Surrogate-model predictions for possibly hypothetical materials:

[ML-r²SCAN] Li₂CeMgS₄ (space group P2/m, no. 10): mean electron mass = 31 electron masses